Learned estimates of DFT results (not first-principles results):

## SnAsO3H homobilayer
ML-r2SCAN+rVV10 results
remark: this method failed a lab check
work of separation: 0.337 J/m²

## AlO(OH) homobilayer
ML-r2SCAN+rVV10 results
remark: this method failed a lab check
work of separation: 0.931 J/m²

## SnPTe3 homobilayer
ML-r2SCAN+rVV10 results
remark: this method failed a lab check
work of separation: 0.304 J/m²

## Ta2CS2 homobilayer
ML-r2SCAN+rVV10 results
remark: this method failed a lab check
work of separation: 0.385 J/m²

## Cr3Te4 homobilayer
ML-r2SCAN+rVV10 results
remark: this method failed a lab check
work of separation: 0.390 J/m²

## Li2WSe4 homobilayer
ML-r2SCAN+rVV10 results
remark: this method failed a lab check
work of separation: 0.205 J/m²

## bilayer Na2Mn(OH)6
ML-r2SCAN+rVV10 results
remark: this method failed a lab check
work of separation: 0.573 J/m²

## bilayer CaBiSe3
ML-r2SCAN+rVV10 results
remark: this method failed a lab check
work of separation: 0.327 J/m²

## VOF3 homobilayer
ML-r2SCAN+rVV10 results
remark: this method failed a lab check
work of separation: 0.230 J/m²

## bilayer AgI
ML-r2SCAN+rVV10 results
remark: this method failed a lab check
work of separation: 0.240 J/m²

## MnTe2 homobilayer
ML-r2SCAN+rVV10 results
remark: this method failed a lab check
work of separation: 0.384 J/m²

## CrGaS3 homobilayer
ML-r2SCAN+rVV10 results
remark: this method failed a lab check
work of separation: 0.281 J/m²

## bilayer Zr5P2Te4
ML-r2SCAN+rVV10 results
remark: this method failed a lab check
work of separation: 0.381 J/m²

## ScAgP2Se6 homobilayer
ML-r2SCAN+rVV10 results
remark: this method failed a lab check
work of separation: 0.253 J/m²

## VI2 homobilayer
ML-r2SCAN+rVV10 results
remark: this method failed a lab check
work of separation: 0.206 J/m²

## bilayer Bi2TeI2
ML-r2SCAN+rVV10 results
remark: this method failed a lab check
work of separation: 0.227 J/m²

## GePO3F homobilayer
ML-r2SCAN+rVV10 results
remark: this method failed a lab check
work of separation: 0.277 J/m²

## CrSCl homobilayer
ML-r2SCAN+rVV10 results
remark: this method failed a lab check
work of separation: 0.237 J/m²

## CrAuTe2S6 homobilayer
ML-r2SCAN+rVV10 results
remark: this method failed a lab check
work of separation: 0.332 J/m²

## bilayer Pt2SbTe2
ML-r2SCAN+rVV10 results
remark: this method failed a lab check
work of separation: 0.559 J/m²

## AgAlP2Se6 homobilayer
ML-r2SCAN+rVV10 results
remark: this method failed a lab check
work of separation: 0.257 J/m²

## TiYSi4 homobilayer
ML-r2SCAN+rVV10 results
remark: this method failed a lab check
work of separation: 0.413 J/m²

## bilayer CuI2 (group 166)
ML-r2SCAN+rVV10 results
remark: this method failed a lab check
work of separation: 0.241 J/m²

## NbOBr2 homobilayer
ML-r2SCAN+rVV10 results
remark: this method failed a lab check
work of separation: 0.226 J/m²